Values estimated by a neural network for real and hypothetical materials:

With ML-r2SCAN meta-GGA, we obtain for the (100) facet of ZrMo$_2$N$_4$ [P2$_1$2$_1$2$_1$, #19] an ionisation energy of 3.03 eV. Calculations on the (01-15) facet of K$_3$Rh$_3$NpS$_8$ [R-3m, #166] with ML-r2SCAN meta-GGA yield an ionisation energy of 4.07 eV.